A fitted model's guesses for materials that may not exist

ML-r2SCAN with hybrid band edges run on a-In0.8Sr0.2O1.2P0.13 gate dielectric on InAs (remark: a learned potential made the glass; this method failed a lab check) finished: conduction-edge offset (In0.8Sr0.2O1.2P0.13 relative to InAs) = 0.82 eV
ML-r2SCAN with hybrid band edges run on a-Ga0.9Ti0.1O1.13P0.28 gate dielectric on GaAs (remark: a learned potential made the glass; this method failed a lab check) finished: conduction-edge offset (Ga0.9Ti0.1O1.13P0.28 relative to GaAs) = 0.49 eV
ML-r2SCAN with hybrid band edges run on a-Mg0.7Ta0.3O1.45 gate dielectric on ML WSe2 (remark: a learned potential made the glass; this method failed a lab check) finished: conduction-edge offset (Mg0.7Ta0.3O1.45 relative to WSe2) = 2.05 eV
ML-r2SCAN with hybrid band edges run on a-Hf0.8Ge0.2O2 gate dielectric on 4H-SiC (remark: a learned potential made the glass; this method failed a lab check) finished: conduction-edge offset (Hf0.8Ge0.2O2 relative to 4H-SiC) = 0.89 eV